Machine-learning estimates for possibly hypothetical materials (not first-principles results)

With ML-r2SCAN+rVV10, we obtain for LaOCl(001) on AlGa$_{3}$N$_{4}$(010) [wurtzite (11-20)] an interface dipole of -0.33 eV. Calculations on K$_{6}$MoP$_{4}$ (P6$_{3}$mc) with ML-r2SCAN+rVV10 yield a formation energy with spin-orbit coupling of -0.52 eV/atom. With ML-DFT (r2SCAN), we obtain for the (010) face of YPtGe (Pnma) a tensile surface stress averaged over directions of 1.12 N/m. Calculations on Sn$_{4}$Se$_{3}$P (P4/mmm) with ML-DFT (r2SCAN) yield an interband ε2 (1.5 eV) of 28.6.